Estimates, from a fitted model

For each compound: ML-estimated fundamental band gap [electron volts]; ML-estimated heat of formation [eV atom⁻¹]; ML-estimated Debye θ [K]
Ni3AsO5F 3.91, -1.55, 494
Cs2BaH4 4.12, -0.42, 161
K2EuSiSe4 2.24, -1.47, 182
CsHoBeZn2S5 3.39, -1.50, 270
Cmcm SrAsAgS3 2.15, -0.91, 232
KSnAsO4 3.76, -1.83, 301
PH9FeZr3I3 1.33, -0.61, 237
CaLa3Zn2P5 0.64, -1.26, 312
SnTe0.25Se0.75 0.51, -0.41, 195
Cd0.81Zn0.19Se 1.81, -0.74, 194
YAs5Ge3 0.73, -0.38, 276
In0.87Ga0.13P 1.53, -0.37, 314
Fmm2 LuFe3O5N9H2 2.49, -0.64, 331
Ce3Mn4Sn2S14 1.14, -1.35, 288
P41212 La4GaSbS9 2.20, -1.84, 270
ONi(CN)4 4.11, 0.15, 255
Pt0.97P2Pd0.03 0.57, -0.76, 473
Cr2Se1.2S1.8 0.94, -0.84, 329
S0.98Se0.02 2.63, -0.01, 183
Si2P2O 2.50, -1.02, 448
ZnTi2(PO5)2 3.40, -2.76, 544
GeAg2SeO2 1.62, -0.78, 202
Cs2RbFeCl5.4F0.6 2.34, -1.96, 161
Sb2S0.1Se2.9 1.16, -0.26, 174